At the ML-r2SCAN+rVV10 with HSE06 band edges level, the AuIn2(111)–single-layer MoSe2 interface (remark: this method failed a lab check) shows a Schottky barrier to the conduction band of 0.61 eV.
According to ML-r2SCAN+rVV10 with HSE06 band edges, the VTe2–single-layer BiOBr interface (remark: this method failed a lab check) has a Schottky barrier to the conduction band of -0.01 eV.
According to ML-r2SCAN+rVV10 with HSE06 band edges, monolayer Bi2Te3 on TiSe2 (remark: this method failed a lab check) has a Schottky barrier to the conduction band of 0.26 eV.
According to ML-r2SCAN+rVV10 with HSE06 band edges, the Hf(10-10)–single-layer WS2 interface (remark: this method failed a lab check) has a Schottky barrier to the conduction band of 0.84 eV.
At the ML-r2SCAN+rVV10 with HSE06 band edges level, the 1T-TaS2–single-layer ZrS2 interface (remark: this method failed a lab check) shows a Schottky barrier to the conduction band of 0.35 eV.
According to ML-r2SCAN+rVV10 with HSE06 band edges, the Ta(110)–single-layer GaSe interface (remark: this method failed a lab check) has a Schottky barrier to the conduction band of 1.61 eV.
At the ML-r2SCAN+rVV10 with HSE06 band edges level, the Mo(110)–single-layer Bi2Se3 interface (remark: this method failed a lab check) shows a Schottky barrier to the conduction band of -0.48 eV.
According to ML-r2SCAN+rVV10 with HSE06 band edges, the VTe2–single-layer WSe2 interface (remark: this method failed a lab check) has a Schottky barrier to the conduction band of 1.30 eV.
At the ML-r2SCAN+rVV10 with HSE06 band edges level, monolayer MoSSe (S side down) on RuAl(110) (remark: this method failed a lab check) shows a Schottky barrier to the conduction band of 0.67 eV.
According to ML-r2SCAN+rVV10 with HSE06 band edges, the Mo(110)–single-layer antimonene interface (remark: this method failed a lab check) has a Schottky barrier to the conduction band of 0.83 eV.
According to ML-r2SCAN+rVV10 with HSE06 band edges, the TaC(100)–single-layer WSi2N4 interface (remark: this method failed a lab check) has a Schottky barrier to the conduction band of 0.39 eV.
At the ML-r2SCAN+rVV10 with HSE06 band edges level, the AuAl2(111)–single-layer PtS2 interface (remark: this method failed a lab check) shows a Schottky barrier to the conduction band of 1.02 eV.
At the ML-r2SCAN+rVV10 with HSE06 band edges level, the Cu(111)–single-layer HfSe2 interface (remark: this method failed a lab check) shows a Schottky barrier to the conduction band of 0.17 eV.
At the ML-r2SCAN+rVV10 with HSE06 band edges level, the Sn(101)–single-layer MoSi2N4 interface (remark: this method failed a lab check) shows a Schottky barrier to the conduction band of 0.44 eV.
At the ML-r2SCAN+rVV10 with HSE06 band edges level, the Pd(110)–single-layer antimonene interface (remark: this method failed a lab check) shows a Schottky barrier to the conduction band of 1.03 eV.
At the ML-r2SCAN+rVV10 with HSE06 band edges level, the W(100)–single-layer SnO interface (remark: this method failed a lab check) shows a Schottky barrier to the conduction band of 2.01 eV.
According to ML-r2SCAN+rVV10 with HSE06 band edges, monolayer GaTe on NiTe2 (remark: this method failed a lab check) has a Schottky barrier to the conduction band of 0.92 eV.
According to ML-r2SCAN+rVV10 with HSE06 band edges, the Ir(110)–single-layer SnO interface (remark: this method failed a lab check) has a Schottky barrier to the conduction band of 2.10 eV.
According to ML-r2SCAN+rVV10 with HSE06 band edges, the VS2–single-layer MoTe2 interface (remark: this method failed a lab check) has a Schottky barrier to the conduction band of 1.30 eV.
At the ML-r2SCAN+rVV10 with HSE06 band edges level, monolayer HfSe2 on Au(111) (remark: this method failed a lab check) shows a Schottky barrier to the conduction band of 0.25 eV.
At the ML-r2SCAN+rVV10 with HSE06 band edges level, monolayer ZrNCl on Ag(110) (remark: this method failed a lab check) shows a Schottky barrier to the conduction band of 0.08 eV.
At the ML-r2SCAN+rVV10 with HSE06 band edges level, the AuAl2(111)–single-layer Bi2Te3 interface (remark: this method failed a lab check) shows a Schottky barrier to the conduction band of -0.87 eV.
At the ML-r2SCAN+rVV10 with HSE06 band edges level, the TiSe2–single-layer SnO interface (remark: this method failed a lab check) shows a Schottky barrier to the conduction band of 3.02 eV.
At the ML-r2SCAN+rVV10 with HSE06 band edges level, the TiS2–single-layer PdS2 interface (remark: this method failed a lab check) shows a Schottky barrier to the conduction band of 1.59 eV.
At the ML-r2SCAN+rVV10 with HSE06 band edges level, the Ti3C2Cl2–single-layer WSe2 interface (remark: this method failed a lab check) shows a Schottky barrier to the conduction band of 1.14 eV.
At the ML-r2SCAN+rVV10 with HSE06 band edges level, the ZrSiTe–single-layer ZrS2 interface (remark: this method failed a lab check) shows a Schottky barrier to the conduction band of 0.29 eV.
At the ML-r2SCAN+rVV10 with HSE06 band edges level, the Ru(0001)–single-layer phosphorene interface (remark: this method failed a lab check) shows a Schottky barrier to the conduction band of 0.51 eV.
At the ML-r2SCAN+rVV10 with HSE06 band edges level, monolayer arsenene on HfSiS (remark: this method failed a lab check) shows a Schottky barrier to the conduction band of 1.19 eV.
At the ML-r2SCAN+rVV10 with HSE06 band edges level, the Ir(100)–single-layer HfSe2 interface (remark: this method failed a lab check) shows a Schottky barrier to the conduction band of 0.46 eV.
According to ML-r2SCAN+rVV10 with HSE06 band edges, the Sn(101)–single-layer PtTe2 interface (remark: this method failed a lab check) has a Schottky barrier to the conduction band of 0.70 eV.
According to ML-r2SCAN+rVV10 with HSE06 band edges, monolayer GaS on VS2 (remark: this method failed a lab check) has a Schottky barrier to the conduction band of 1.96 eV.
At the ML-r2SCAN+rVV10 with HSE06 band edges level, the Al(100)–single-layer MoSSe (S side down) interface (remark: this method failed a lab check) shows a Schottky barrier to the conduction band of 0.39 eV.